Machine-learning estimates, not calculations

Crystal	Symmetry	Case	Method	Remark	Result
m-hafnium(IV) oxide	-	substitutional barium impurity at the hafnium site adjacent to a substitutional copper impurity at the hafnium site	surrogate hybrid DFT (HSE06)	shallow levels aren't counted	(0/1−) thermodynamic transition level above the valence band edge 0.89 eV
monoclinic zirconium(IV) oxide	P21/c	substitutional hafnium impurity at the zirconium site adjacent to a substitutional silicon impurity at the oxygen site	ML-estimated hybrid DFT (HSE06)	shallow levels aren't counted	(1−/2−) thermodynamic transition level above the valence band edge 3.31 eV